Task: estimate the ML-r2SCAN with HSE06's shift result for amorphous bismuth titanium hafnium oxide (Ti/(Bi+Ti+Hf) = 0.31, Hf/(Bi+Ti+Hf) = 0.22) (remark: a learned potential made the glass; this method failed a lab check).
Answer: estimated E_Tauc 3.7 eV

Task: estimate the ML-r2SCAN with HSE06's shift result for amorphous SiCaON (24.8 at.% Si, 22 at.% Ca, 15.9 at.% O and 37.2 at.% N) (remark: a learned potential made the glass; this method failed a lab check).
Answer: estimated E_Tauc 4.2 eV